Approximate values: calculated results with some random noise added.

The approximate DFT-r2SCAN number for the segregation energy at the most favourable site of the Cu host with Zn solute at T = 650 K is about -0.50 eV.
With exchange and correlation described by approximate r2SCAN+rVV10, the ideal work of separation (W_sep) for Zn(0001) on Ta3N5(110) (pseudobrookite structure) (remark: this method failed its lab check) is about 1.2 J/m².
What does approximate r2SCAN+rVV10 with HSE06 band edges give for the conduction band offset of In2Se3-tet with respect to Mo0.5W0.5Te2 of In2Se3-tet/MoxW1−xTe2 (x = 0.5) bilayer? about -0.3 eV.
With approximate r2SCAN (VASP, on a learned potential's structure, cutoff ev: 450, mesh ang: 32, semicore: True), the GB segregation energy E_seg per defect for a (10-13) Ru GB with P solute in interstitial void 1 is about -0.09 eV.
The approximate DFT-HSE06 prediction for the pair binding energy (neutral defects, positive if bound) of the complex formed by Zn-site Mg and a native Zn interstitial in wurtzite OZn (P6_3mc) (remark: Mg_Zn–Zn_i(+2) has rearranged away from the named sites) is -0.01 eV.
With the approximate DFT-r2SCAN functional, the upper limit of the migration energy for three-dimensional diffusion for migration of the S interstitial in 4H-CSi (q = 0) works out to 1.64 eV.
Our approximate DFT-HSE06 estimate of the pair binding energy (EF at the CBM, positive if bound) for the complex formed by O-site C and O-site N in corundum (Al2O3) is -0.4 eV.
The short answer is that the approximate DFT-r2SCAN upper limit of the migration energy for three-dimensional diffusion for migration of the Li interstitial in wurtzite GaN (q = +1) is 1.55 eV.
Q: What is the approximate DFT-r2SCAN energy to transfer the dopant from the In0.5Ga0.5As interior to the interface for Al replacing Ga or In at the interface of In0.5Ga0.5As grown on InP(001) (incorporated dose: 0.72x10^14 at/cm2)? A: about -0.1 eV.
The approximate DFT-HSE06 prediction for the pair binding energy (P_{C}⁺ + vanadium_{Si}⁻ ⇌ (P_{C}-vanadium_{Si})⁰, positive if bound) of P on C's site next to vanadium (V, which isn't a vacancy) on Si's site in 4H-SiC (P63mc) is 1.44 eV.
The (3−/−) CTL above the VBM obtained with approximate DFT-HSE06 for the complex formed by Zr-site Ga and Zr-site Sr in monoclinic O2Zr (P2_1/c) (remark: the host may rearrange around Ga_Zr–Sr_Zr(-1)) is 1.5 eV.
For ZrB2(11-20)/PdSe(110) (remark: this method failed a lab check: a barrier's change between two metals on one substrate), the approximate r2SCAN+rVV10 with HSE06 band edges n-type Schottky barrier is about 0.68 eV.
For Ti5Ge3/SiGe(100), approximate r2SCAN with HSE06 band edges gives the n-type Schottky barrier as 0.55 eV.
Estimated lowest total energy found for defects 3.57 Å apart minus that of the nearest pair in the 0 charge state for C on O's site next to W on Hf's site in monoclinic HfO2 (P21/c) (remark: C_O–W_Hf can rearrange into a lower defect) (approximate DFT-r2SCAN): 3.64 eV.
The approximate DFT-HSE06 number for the energy of the highest-lying transition state in which the impurity atom moves of Ca migration by the vacancy mechanism in AlN (P63mc, wurtzite, on Al's site, paired with a vacancy of Al, charge -4) (remark: The guest and the vacancy have formal charges of one sign, so they may repel, and be kept together only by the definition) is about 0.12 eV.
As for W migration by the vacancy mechanism in Mo (Im-3m, bcc, on Mo's site, paired with a vacancy of Mo), the energy of the highest-lying transition state in which the impurity atom moves with approximate DFT-r2SCAN comes out at about 1.68 eV.
